Estimates for ideal, clean interfaces

## Ag₂GeS₃ (100) covered by Ag₂O (110)
ML-r²SCAN+rVV10 results
work of separation: 1.04 J/m²